Li4NBr [Pa-3] by ML-r²SCAN => hole effective mass 7.1 m_e
Ba7Ca16CdBr48 [P3, #143] by ML-r2SCAN0 => ΔE_f -2.39 eV per atom
CsTbBaCl6 [P312, #149] by ML-r2SCAN+U+rVV10 => hole effective mass 8.8 m_e
GdPd3(211) surface [Pm-3m, #221] by ML-r²SCAN => vacuum work function 3.83 eV
LiZnVO4 [R3] by ML-r2SCAN+U (remark: without LO-TO splitting) => highest phonon wavenumber at q = 0 (without LO–TO splitting) 916 1/cm
ScInAl2 [P4/mmm] by ML-r²SCAN => ω_p 5.90 eV
Ca2Ni4GeP3 [P4mm, #99] by ML-r²SCAN => bulk modulus B_0 117 GPa
MnPt gate electrode on a-Al2O3, interfacial oxygen 7 nm⁻² by ML-r²SCAN (remark: a learned potential made the glass; this method failed a lab check) => eWF 5.91 eV
Rh(001) on top of ZnTiO3(0001) by ML-r2SCAN+rVV10 with HSE06 band edges => barrier height Φ_Bn 2.08 eV
ZnTc2Ag6H14PbF6 [C2, #5] by ML-r2SCAN+rVV10 => hole effective mass 2.38 m_e
SrPd5Se(112) surface [P4/mmm, #123] by ML-r²SCAN => vacuum work function 3.92 eV
In2AlN3 [Cc], (010) surface by ML-r²SCAN => surface energy per unit area 1.80 J/m2
Zr [P6_3/mmc, #194], dilute Ru solute by ML-r²SCAN => impurity solution energy relative to its pure element 0.43 eV
Co [Fm-3m, #225], dilute Cu solute by ML-r²SCAN => impurity solution energy relative to its pure element 0.46 eV
Co3W gate electrode on a-Al2O3 by ML-r²SCAN (remark: a learned potential made the glass; this method failed a lab check) => eWF 4.32 eV
Co3Hg9Ir4 [P-1, #2] by ML-r²SCAN => predicted bandgap 0.00 eV
Eu3AlGa2O9 [P63], interstitial Eu by ML-HSE06 (remark: further charges may be stable) => (+1/0) defect level above the top of the valence band 2.96 eV
largely disordered LuY gate electrode on a-ZrO2, interfacial oxygen 4.5 nm⁻² by ML-r²SCAN (remark: a learned potential made the glass; this method failed a lab check) => eWF 3.46 eV
KPbBiBr6 [P-31c, #163] by ML-r²SCAN => bulk modulus B_0 11.5 GPa
CdZnTe2(110) with a Ni2Ga3 overlayer by ML-r²SCAN => interfacial energy 1.10 J/m2
Bi2Sb2TeSe5 [P2_1/m, #11] by ML-HSE06 => predicted bandgap 0.89 eV
Ba3Co2GeSi3O15 [P-1, #2] by ML-r²SCAN => bulk modulus B_0 92 GPa
crystalline Sc3Mo gate electrode on a-HfO2 by ML-r²SCAN (remark: a learned potential made the glass) => W_sep (unrelaxed) 4.28 J/m2
Ca2HoTaO6 [P21/c] by ML-r²SCAN => optical permittivity ε_opt 4.09
LaTcTeO6 [C2/c, #15] by ML-r2SCAN+U and HSE06 => optical permittivity ε_opt 4.63
Si(001) with a Hf5Si3 overlayer, with segregated Sc by ML-r²SCAN => interfacial energy 0.64 J/m2
Li2Mn2C12O12·2H2O [P2_1/c, #14] by ML-r2SCANh => ΔE_f -1.11 eV per atom
ZnSi2O5 [P-1] by ML-r²SCAN => isotope-pure κ_ph at T = 300 K, averaged over directions (BTE, r2SCAN) 3.8 W/m·K
Mg2Ge3Bi2 [P-1, #2] by ML-r²SCAN => ω_p 3.85 eV
Sc2TeSe2 [Immm, #71], Sb_Te by ML-DD-RSH-CAM (remark: further charges may be stable) => (+1/0) defect level above the top of the valence band 0.33 eV
monolayer PtTe2 supported on PtTe by ML-r2SCAN+rVV10 => W_ad (unrelaxed) 0.45 J/m2
YCu10Zn2 [Fmmm, #69], Zn and Cu on each other's sites, charge: 0 by ML-r²SCAN => defect formation energy E_form of a closely spaced antisite pair -0.04 eV